Task: estimate the ML-DFT-r2SCAN result for Zr2Ti (Pnma).
Answer: plasma frequency ωp 2.6 eV

Q: What does ML-DFT-r2SCAN give for Ti2V5Cu2Ni3W3 (Imma)?
A: The B0 is 211 GPa.

Task: estimate the ML-r²SCAN+rVV10 result for a Ca(111)/CeO2(111) stack (remark: this method failed a lab check).
Answer: work of separation (WoS) 2.1 J/m2

Q: What does ML-DFT-r2SCAN give for the (10-17) surface of Ca2N (R-3m)?
A: The vacuum work function is 2.6 eV.

Q: What does ML-DFT-HSE06 give for CaLaO2(O2) (Cm)?
A: The electronic dielectric constant is 3.6.

Task: estimate the ML-DFT-r2SCAN result for a Fr3InSb2(100) slab (C2/m).
Answer: ionization potential 2.3 eV

Q: What does ML-r²SCAN+rVV10 give for Ti3H9C5N12Cl3 (C222)?
A: The shear modulus μ is 12 GPa.

Task: estimate the ML-r²SCAN+rVV10 with HSE06 band edges result for Rh(001) on Zr-ended CaZrO3(010) (orthorhombic perovskite structure).
Answer: electron injection barrier 2.7 eV

Task: estimate the ML-DFT-r2SCAN result for Na9AcCdAgAs5 (Pmma).
Answer: shear modulus μ 20 GPa

Task: estimate the ML-r²SCAN+rVV10 result for CuAl(001) on OsSi(110) (remark: this method failed a lab check).
Answer: work of interfacial separation 3.3 J/m2

Q: What does ML-DFT-r2SCAN give for an Y3AgSiSe7(11-20) slab (P63)?
A: The ionization potential is 4.9 eV.

Q: What does ML-DFT-r2SCAN give for an Y3Nb electrode on SiO2 (remark: a learned potential made the glass)?
A: The unrelaxed W_sep is 3.5 J/m2.

Task: estimate the ML-r²SCAN+rVV10 with HSE06 band edges result for LaMg3(110)/triclinic HfZrO4(101) [baddeleyite (-101)] (remark: this method failed a lab check).
Answer: electron injection barrier 0.9 eV

Task: estimate the ML-DFT-r2SCAN result for Ga and Mg on each other's sites in Mg11Ga3Pt13 (C2/m) (charge: 0).
Answer: energy required to interchange two atoms on nearby lattice sites 0.4 eV

Task: estimate the ML-DFT-r2SCAN result for Ag2Au8Ga (Immm).
Answer: estimated electronic band gap 0.0 eV

Q: What does ML-DFT-r2SCAN give for amorphous Ga0.39Al0.36Sr0.25O1.375 (remark: a learned potential made the glass)?
A: The ΔE_form is -2.8 eV/atom.